Estimates for ideal, clean interfaces

estimated r2SCAN+rVV10 gives a PrMg2(110)/NiGe(101) junction a work of separation of 2.62 J/m². estimated r2SCAN+rVV10 gives a PtCoO2(0001)/Th(111) junction a work of separation of 6.18 J/m². estimated r2SCAN+rVV10 predicts that a CoGe(001)/Hf5Te4(110) junction has a work of separation of 2.32 J/m². estimated r2SCAN+rVV10 gives Cmcm SrSn(010) on Pm-3m CoAl(110) a work of separation of 1.39 J/m². estimated r2SCAN+rVV10 gives Fm-3m NiSi2(111) on Pnma SrZnO2(001) (remark: this method failed a lab check: work of separation) a work of separation of 1.82 J/m². estimated r2SCAN+rVV10 predicts that a RuO2(100)/TlInS2(10-12) junction (remark: this method failed a lab check: work of separation) has a work of separation of 0.72 J/m². estimated r2SCAN+rVV10 predicts that Fe(110)/B-terminated Ta2B(001) (remark: this method has passed no lab check, and failed one on pairs that react) has a work of separation of 4.94 J/m². estimated r2SCAN+rVV10 gives a HfS2(0001)/TlAsS2(001) junction a work of separation of 0.31 J/m².